Estimates for ideal, clean interfaces

At the surrogate r²SCAN+rVV10 level, SnO₂(100) (P4₂/mnm) on ScN(100) (Fm3̄m) shows a work of separation of 1.53 J/m².

At the surrogate r²SCAN+rVV10 level, CuAl(001) (C2/m) on SrN₆(011) (Fddd) (remark: this method failed a lab check: work of separation) shows a work of separation of 0.66 J/m².